Rough figures, taken from calculations and perturbed at random

{"formula": "wurtzite GaN", "sg": "P63mc", "case": "nearest-neighbour pair of the Si_Ga substitutional defect and a single B atom replacing Ga", "xc": "approximate HSE06", "charge-neutral pair binding energy [eV]": 0.18}